Cd₃MnO₄ [Pmn2₁, orthorhombic], neutral V(O) defect, O-rich
functional: ML-r2SCAN+U
E_f: 2.83 eV

sodium monophosphide [P2₁2₁2₁, orthorhombic], neutral V(P) defect, P-rich
functional: ML-r2SCAN+rVV10
E_f: 1.69 eV

PtSnS [P213], neutral Sn vacancy, Sn-rich
functional: ML-r2SCAN+rVV10
E_f: 3.71 eV

EuTiO3 [I4/mcm], neutral O vacancy, O-rich
functional: ML-r2SCAN meta-GGA
E_f: 6.23 eV

Lu2WO6 [P42/mnm], neutral Lu vacancy, Lu-rich
functional: ML-r2SCAN+U
E_f: 13.72 eV

Li2CdGe [Fmmm], neutral Li vacancy, Li-rich
functional: ML-r2SCAN meta-GGA
E_f: 0.96 eV

YTi₃N₄ [Pm3̄m, cubic], neutral V(N) defect, N-rich
functional: ML-r2SCAN meta-GGA
E_f: 2.76 eV

Ba3MgW2O9 [C2], neutral W vacancy, W-rich
functional: ML-r2SCAN+U
E_f: 2.45 eV